P4mm BaTiO3(100) on Fm-3m ZrC(100) by ML-r2SCAN+rVV10 (remark: this method failed a lab check) => work of separation (WoS) 1.81 J/m2